GdIr$_{3}$Pd$_{8}$Se$_{2}$ (P3, no. 143)
functional: ML-r2SCAN+rVV10
energy of formation: -0.26 eV per atom